crystal & functional & remark & electron injection barrier [eV] \\
\hline
Pd$_{2}$B contact on O-terminated diamond (111) & ML-r2SCAN with HSE06 band edges & this method failed a lab check & 3.36 \\
Mo$_{2}$N contact on AlAs (001) & ML-r2SCAN with HSE06 band edges & this method failed a lab check & 0.96 \\
Mo2B on Ge(111) & ML-r2SCAN with HSE06 band edges & this method failed a lab check & 0.58 \\
ZrB$_{2}$ contact on c-BN (110) & ML-r2SCAN with HSE06 band edges & this method failed a lab check & 3.10 \\
TiNi$_{3}$ contact on Si (110) & ML-r2SCAN with HSE06 band edges & this method failed a lab check & 0.50 \\
Mg contact on diamond (100) & ML-r2SCAN with HSE06 band edges & this method failed a lab check & 4.47 \\
Ni5Ga3 on GaN(0001) & ML-r2SCAN with HSE06 band edges & this method failed a lab check & 1.14 \\
ScPd contact on Ge (110) & ML-r2SCAN with HSE06 band edges & this method failed a lab check & 0.43 \\